Estimates for ideal, clean interfaces

Compound	Method	Remark	Interfacial work of separation [J m-2]
hexagonal Cd(101̄1) on cubic Ca(100)	ML-estimated r²SCAN+rVV10	-	1.6
P42/mnm TaO2(100) on P21 HfZrO4(10-2) [ferroelectric hafnia (210)]	ML-estimated r²SCAN+rVV10	this method failed a lab check: work of separation	2.1